Estimates, from a fitted model

For each compound: ML-estimated bandgap [eV]; ML-estimated enthalpy of formation [eV/atom]; ML-estimated highest phonon frequency [cm⁻¹]; ML-estimated volume per atom [Å³]; ML-estimated Debye temperature [K]
Li0.84Cu1.16ZnSnS4: 1.8, -0.79, 425, 20, 310
Li4Si2Bi6Se4O27: 3.8, -1.55, 1014, 13.2, 320
strontium beryllium phosphide (SrBe2P2) (#164): 1.7, -0.85, 558, 17.4, 510
Ba6 Rh2 Se11 Si1: 1.1, -1.56, 402, 29, 190
La1 S3 Sb1: 1.7, -1.39, 333, 25, 240
Cl1 Mn1 O2 Sb1: 3.0, -1.64, 595, 17.6, 260
BiAsO3.92S0.08: 3.6, -1.42, 933, 13.5, 300
barium europium vanadium oxide (Ba2EuVO6): 3.2, -3.24, 812, 15.9, 330
Na2Gd2TiSiC2O12: 3.8, -2.74, 1439, 12.0, 440
Ge1 Se2 Sr1 (#14): 1.6, -1.24, 211, 27, 220
YSbS4: 1.9, -1.09, 400, 24, 260
Cs2 Ge3 Hg1 Se8 (#19): 2.1, -0.65, 320, 31, 140
Cs0.06K2.94SmAs2S8: 2.2, -1.06, 463, 28, 200
S0.95Se0.05O3: 6.0, -1.17, 1514, 13.8, 260
aluminum gallium selenide (Al1.9Ga0.1Se3): 3.1, -1.14, 429, 25, 260
cadmium zinc selenide (Cd0.64Zn0.36Se): 2.0, -0.77, 217, 26, 210
Nd3.96Gd0.04Se3O4: 1.9, -3.00, 469, 19.8, 280
Ag3NbS3.24Ga0.76: 1.7, -0.54, 416, 20, 200
aluminum indium nitride (Al0.67In0.33N): 3.5, -1.09, 769, 11.9, 640
Na9Se24Bi13: 0.62, -0.62, 164, 27, 190
potassium tantalum niobium sulfide (K6Ta3.37Nb0.63S22): 2.0, -0.99, 510, 25, 200
praseodymium sodium selenide (PrNaSe4): 1.6, -1.29, 242, 26, 220
cadmium gallium telluride (Cd0.85Ga0.15Te): 1.4, -0.49, 189, 33, 170
Ba2 Fe4 Nb1 O18 Sb6: 1.8, -1.93, 791, 15.1, 320
Li6.3NbN4O0.7: 3.3, -1.05, 860, 9.8, 630
nickel magnesium oxide (Ni0.39Mg0.61O): 4.0, -2.37, 545, 9.2, 750
tin lead oxide (Sn0.4Pb0.6O2): 1.9, -1.30, 695, 12.9, 370
As1 Cd3 I3: 2.1, -0.55, 192, 35, 130
K5Ti6AgSe27: 1.2, -0.90, 341, 27, 180
Ta11(BaO6)5: 3.6, -3.23, 897, 13.6, 380
Cl1 S1 Sm1: 2.9, -2.50, 306, 24, 260
EuSe0.4Te0.6 (Fm-3m): 2.0, -2.08, 136, 33, 200